Estimates for ideal, clean interfaces

Fm-3m DyH2(111) on Cmcm BaPd(010) by surrogate r2SCAN+rVV10 -> work per unit area to separate the interface into two free surfaces 0.82 J/m²
HfB2(10-11) on top of CdTe(100) by surrogate r2SCAN+rVV10 (remark: this method failed a lab check: work of separation) -> work per unit area to separate the interface into two free surfaces 1.71 J/m²
CsPbF3(100) on top of rhombohedral Ga2O3(10-11) by surrogate r2SCAN+rVV10 -> work per unit area to separate the interface into two free surfaces 1.21 J/m²
Cu3Au(110) on top of LaS(100) by surrogate r2SCAN+rVV10 -> work per unit area to separate the interface into two free surfaces 1.74 J/m²